Estimated by a model fitted to DFT

wurtzite GaN, Hf_Ga-Sn_Ga pair by surrogate HSE06 (remark: shallow levels aren't counted) -> energy of the +2/+1 transition below the conduction band bottom 0.11 eV
4H-SiC (P63mc), Ge occupying one C site in the first coordination shell of Sc at a site normally held by Si by ML-predicted HSE06 (remark: shallow levels aren't counted) -> transition level below conduction band (+3/+2) 3 eV
HfZrO4 (Pc), Ca_Hf-Si_Hf pair, an ordered alloy by ML-HSE06 (remark: shallow levels aren't counted) -> -2/-4 level below the conduction band minimum 0.25 eV
alpha-Al2O3 (R-3c), complex of Sb in place of one Al atom and a Li interstitial by estimated HSE06 (remark: shallow levels aren't counted) -> transition level below conduction band (-1/-3) 0.34 eV
α-quartz SiO2, interstitial Cu beside Be substituting for Si by ML-predicted HSE06 (remark: shallow levels aren't counted) -> -1/-3 thermodynamic level below the CBM 0.05 eV
monoclinic ZrO2, Ag on Zr's site next to N on O's site by ML-estimated HSE06 (remark: shallow levels aren't counted) -> -2/-4 level below the conduction band minimum 2.4 eV
elemental silicon, vanadium in an interstitial position paired with F in an interstitial position by ML-HSE06 (remark: shallow levels aren't counted) -> E_c − ε(2+/+) 1.09 eV